ML-r²SCAN, quasi-harmonic to first order gives YBi3Mg10O16 (space group P1, No. 1) a mean linear thermal expansion coefficient at 300 K from r2SCAN of 8.9 ppm/°C.